Machine-learning estimates, not calculations

| crystal | system | functional | result |
|---|---|---|---|
| θ-aluminium oxide | copper–gallium defect pair (Cuᵢ–Ga_Al) | ML-estimated HSE | binding energy of the complex (positive if bound) for neutral defects 0.32 eV |
| Si (elemental silicon) | titanium–boron defect pair (Ti_Si–B_Si) | ML-estimated HSE | binding energy of the complex (positive if bound) for B_Si (q = -1) + Ti_Si (q = 0) ⇌ (B_Si-Ti_Si) (q = -1) 0.15 eV |